Mn2IrPd [I4/mmm, #139] / ML-r²SCAN / bulk modulus 175 GPa
Ti3S2(S2)3(01-12) slab [R-3m, #166] / ML-r²SCAN / surface energy 0.19 J/m2
Ni6GaSi(112) slab [P4/mmm, #123] / ML-r²SCAN / surface energy 1.98 J/m2
In6Ga7BiP14 [R3], Ga migration by the vacancy mechanism, charge: 3, path: the easiest / ML-HSE06 on a learned potential's paths / migration barrier 1.87 eV
PdSe2 monolayer in contact with Ni(100) / ML-r2SCAN+rVV10 / unrelaxed work of separation 3.41 J/m²
SrZrGe2O7 [P2_1/c, #14] / ML-HSE06 / electronic permittivity 3.20
Ti4VPd [C2/m], (001) surface / ML-GGA-PBEsol / work function 3.90 eV
HgZnTeSe [R3m, #160], missing Se atom (v_Se), optimal growth conditions for forming the defect / ML-r2SCAN+rVV10 with HSE06 band edges (remark: further charges may be stable) / formation energy with Fermi level in mid gap 1.25 eV
Zn2SiGeN4 [Pmn21], (010) surface / ML-r²SCAN / ionization potential 5.39 eV
Ca3AlP3 [P6_3/m, #176], Ca vacancy diffusion, path: the easiest / ML-HSE06 on a learned potential's paths / migration barrier 0.92 eV
Cu2MgSiS4 [I-42m, #121] / ML-HSEsol / predicted band gap 3.02 eV
MgGa3Si4(010) slab [Cmmm, #65] / ML-r²SCAN / surface energy 0.69 J/m2